Output of a DFT surrogate:

compound  space group  system  method  remark  result
rhombohedral RbFeSe2  R-3m, no. 166  (10-11) surface plane  ML-r2SCAN+rVV10  -  surface energy σ 0.4 J m-2
4H-SiC channel with an amorphous Hf2As2O9 dielectric  -  -  ML-r2SCAN with hybrid band edges  a learned potential made the glass; this method failed a lab check  CBO (Hf2As2O9 relative to 4H-SiC) 1.0 eV
a-HfO2-BaO (49 mol% BaO, balance HfO2)  -  -  ML-r2SCAN with HSE06's shift  a learned potential made the glass; this method failed a lab check  predicted E_g (Tauc) 5.1 eV
SrSnO3(001) with a Re(0001) overlayer  -  -  ML-r2SCAN+rVV10  this method failed a lab check  work of separation 2.4 J m-2